Machine-learning estimates, not calculations

film of BAs(111)B on HoN(100) by surrogate r2SCAN+rVV10 => W_sep 1.9 J/m^2
film of Ta4N5(100) on Ru(0001) by surrogate r2SCAN+rVV10 => W_sep 3.35 J/m^2
film of Rh(100) on hexagonal MoS2(0001) by surrogate r2SCAN+rVV10 (remark: this method failed a lab check: work of separation) => W_sep 2.01 J/m^2
P41212 Ti5Si4(101) on Pm-3m MgAg(110) by surrogate r2SCAN+rVV10 => W_sep 2.26 J/m^2
Zr(0001) on top of AlPO4(10−12) (berlinite type) by surrogate r2SCAN+rVV10 (remark: this method failed a lab check: a work of adhesion's change between two substrates) => W_sep 1.89 J/m^2
Im-3m W(110) on Fm-3m PrN(100) by surrogate r2SCAN+rVV10 (remark: this method failed a lab check: work of separation) => W_sep 2.46 J/m^2
film of TaNi3(010) on Pd2Si(10-10) by surrogate r2SCAN+rVV10 => W_sep 4.15 J/m^2
film of TiN(100) on TiO(20-1) by surrogate r2SCAN+rVV10 => W_sep 3.38 J/m^2